formula  symmetry  method  in-plane (ab) electron effective mass [m₀]
Cs4ScPu3S8  R-3m  ML-r2SCAN+rVV10  9.0
MgN$_{2}$Zr  I4$_{1}$/amd  ML-DFT (r2SCAN)  0.211
Hf$_{5}$K$_{4}$O$_{12}$  P$\bar{3}$m1  ML-DFT (r2SCAN)  0.87
BaCaMo$_{2}$O$_{8}$  I$\bar{4}$m2  ML-DFT (r2SCAN)  1.31
CaGa$_{2}$Te$_{4}$  I$\bar{4}$  ML-r2SCAN+rVV10  0.54
Cu3TiO5  I4/mcm  ML-DFT (r2SCAN)  3.1
CuF$_{6}$IrLi  P4$_{2}$nm  ML-DFT (r2SCAN)  9.1
La2O2(SeN2)  P-3m1  ML-DFT (r2SCAN)  0.80
Cu$_{2}$Fr$_{2}$Se$_{4}$Ti  P4$_{2}$/mcm  ML-r2SCAN+rVV10  0.80
KNO$_{2}$S  P4mm  ML-DFT (r2SCAN)  1.51
CsK2InBr6  R3  ML-r2SCAN+rVV10  0.92
BiInO$_{3}$  R3m  ML-r2SCAN+U  0.60
hexagonal As1 Bi1 Cs4 Na2  P$\bar{6}$m2  ML-r2SCAN+rVV10  0.165
AgInS$_{4}$Sn  I$\bar{4}$  ML-DFT (r2SCAN)  0.238
hexagonal Sm$_3$BTe$_2$MoO$_{15}$  P6$_3$  ML-DFT (r2SCAN)  3.9
Cs3Zr2I9  P63/mmc  ML-r2SCAN+rVV10  3.5